Estimates, from a fitted model

# ML-estimated volume per atom [Å³ per atom]
ZrH₃C₂S 11.8
SrLaCdBO₅ 13.6
SrLi2TiO4 11.8
KVNb2S7 22
H₂Mn₂O₉P₂Sr 11.2
Au₂S₃ 22
Mg2PbO4 11.8
MnV₂Ni₂O₈ 11.3
PdAu₂ 16.1
AgBiGeS₃ 23
cubic CsNd₃C (Pm-3m) 35
YbNi₄W 13.5
KIn 36
Rb₁.₈Cs₀.₂NaRhF₆ 15.8
Sm4Hf5O 24
YCuN2 (P4/nmm) 12.5
Sm₂SO₆ 12.6
Mg₀.₀₆Ba₆.₉₄Fe₆CuF₃₄ 14.5
K₃Al₅V₃O₁₂F₉ 13.2
Si₇H₃Ru₂F₂BrO₃ 16.6
Fe₂Cu₂Si₄O₁₃ 11.0
Sn₅Br₄ 32
tetragonal BeZn₄S₅ (I-4) 18.5
CsGe₅H₅ 20